Surrogate-model predictions

rhombohedral LiPb(01$\bar{1}$2) on orthorhombic silicon diselenide (010) by estimated r2SCAN+rVV10 (remark: this method failed a lab check: work of separation) => W$_{sep}$ 0.31 J m-2
tetragonal strontium molybdate (001) on cubic potassium oxide (111) by estimated r2SCAN+rVV10 => W$_{sep}$ 0.28 J m-2
face-centered cubic lead(110) on orthorhombic CaTi$_{2}$O$_{4}$(010) by estimated r2SCAN+rVV10 => W$_{sep}$ 1.24 J m-2
tetragonal platinum(II) sulfide (101) on orthorhombic inverse perovskite Sr$_{3}$SiO(100) by estimated r2SCAN+rVV10 => W$_{sep}$ 1.83 J m-2
tetragonal titanium diantimonide (112) on trigonal tantalum hemicarbide (0001) by estimated r2SCAN+rVV10 => W$_{sep}$ 3.64 J m-2
rhombohedral magnesium cyanamide (01$\bar{1}$2) on rhombohedral RbTmS$_{2}$(10$\bar{1}$1) by estimated r2SCAN+rVV10 => W$_{sep}$ 0.34 J m-2
cubic ZrRh$_{3}$(100) on rhombohedral Ti$_{5}$Al$_{2}$C$_{3}$(0001) by estimated r2SCAN+rVV10 => W$_{sep}$ 5.76 J m-2
Fm-3m Rh(111) on Pnma YCrO3(110) by estimated r2SCAN+rVV10 (remark: this method failed a lab check: work of separation) => W$_{sep}$ 1.57 J m-2
cubic holmium monotelluride (100) on tetragonal BaNb$_{4}$O$_{6}$(001) by estimated r2SCAN+rVV10 => W$_{sep}$ 1.87 J m-2
tetragonal Ta$_{2}$Se(001) on face-centered cubic platinum(111) by estimated r2SCAN+rVV10 => W$_{sep}$ 1.51 J m-2
monoclinic CuAl(11$\bar{2}$) on cubic barium fluoride (110) by estimated r2SCAN+rVV10 (remark: this method failed a lab check: work of separation) => W$_{sep}$ 0.87 J m-2
tungsten dioxide (111) (tugarinovite structure) with a nickel(001) overlayer by estimated r2SCAN+rVV10 (remark: this method has passed no lab check, and failed one on pairs that react) => W$_{sep}$ 2.42 J m-2